Learned estimates of DFT results for materials that may not exist.

formula  space group  method  predicted E_onset − Eg [eV]
Be2SbAsSe6  P21  ML-r2SCAN+rVV10 shifted to the HSE06 gap  0.199
GdO₆RuSn  P3̄1c, trigonal  ML-r2SCAN shifted to the HSE06 gap  0.119
AgGaMn₂S₄  I4̄2m, tetragonal  ML-r2SCAN shifted to the HSE06 gap  0.127
barite (barium sulfate)  -  ML-r2SCAN shifted to the HSE06 gap  0.726
AcFO₂Sr  I4mm, tetragonal  ML-r2SCAN+rVV10 shifted to the HSE06 gap  0.625
PdBrCl  P42/mbc  ML-r2SCAN+rVV10 shifted to the HSE06 gap  0.354
BiCdS2I  C2/m  ML-r2SCAN shifted to the HSE06 gap  0.319
O₈Ru₃Sr₂  C2/m, monoclinic  ML-r2SCAN shifted to the HSE06 gap  0.073
CsInMgP₂  C2/m, monoclinic  ML-r2SCAN+rVV10 shifted to the HSE06 gap  0.112
H₅Na₄O₁₆PS₃  P1, triclinic  ML-r2SCAN shifted to the HSE06 gap  1.003
AuCs₃Ge₃S₂₁Sn₁₂  P2₁3, cubic  ML-r2SCAN+rVV10 shifted to the HSE06 gap  0.073
La₂NpRb₂Se₆  C2/m, monoclinic  ML-r2SCAN+rVV10 shifted to the HSE06 gap  0.142
C10H12LiHf2Se8S2  P21/c  ML-r2SCAN+rVV10 shifted to the HSE06 gap  0.104
Cu₂HgO₂  P1, triclinic  ML-r2SCAN+U shifted to the HSE06 gap  0.305
Ca₃MgS₃  P2₁3, cubic  ML-r2SCAN+rVV10 shifted to the HSE06 gap  0.133
CaF₂O₇Si₂Y₂  P1̄, triclinic  ML-r2SCAN shifted to the HSE06 gap  0.433
Cl₄O₅Pu₂  P1̄, triclinic  ML-r2SCAN shifted to the HSE06 gap with spin–orbit coupling  0.059
Fe₂Na₃O₁₂V₃  P2₁/c, monoclinic  ML-r2SCAN+U shifted to the HSE06 gap  0.061
As₂Cr₂InO₁₁Sr  R3̄, rhombohedral  ML-r2SCAN+U shifted to the HSE06 gap  0.258
CdF₂₂O₂Zr₆  Cc, monoclinic  ML-r2SCAN shifted to the HSE06 gap  0.053
NaO₂Tl  P6̄2m, hexagonal  ML-r2SCAN+rVV10 shifted to the HSE06 gap  0.589
C₈H₁₃I₂NO  P2₁, monoclinic  ML-r2SCAN+rVV10 shifted to the HSE06 gap  0.046
Br₄Ca₃MgNb₂S₉Sn₃  Pnnm, orthorhombic  ML-r2SCAN shifted to the HSE06 gap  0.192
C₁₀H₁₀Cl₄N₄Zn  C2/c, monoclinic  ML-r2SCAN+rVV10 shifted to the HSE06 gap  0.078
CrF₄K  P2₁/c, monoclinic  ML-r2SCAN+U shifted to the HSE06 gap  0.412
C26H22N4O10Ca2  Ibam  ML-r2SCAN+rVV10 shifted to the HSE06 gap  0.061
AsCsO₆U  P2₁/c, monoclinic  ML-r2SCAN shifted to the HSE06 gap  0.113
ordered Ba₀.₅Ca₀.₅CuO₂  P4/mmm, tetragonal  ML-r2SCAN shifted to the HSE06 gap  0.674
C₁₂H₃₈B₄N₂O₆  C2, monoclinic  ML-r2SCAN+rVV10 shifted to the HSE06 gap  0.191
SrZrSnF8  P21/c  ML-r2SCAN+rVV10 shifted to the HSE06 gap  0.100
CoO₅Sr₂Y  Cc, monoclinic  ML-r2SCAN shifted to the HSE06 gap  0.061
C₆H₈BrAs  Pnma, orthorhombic  ML-r2SCAN+rVV10 shifted to the HSE06 gap  0.091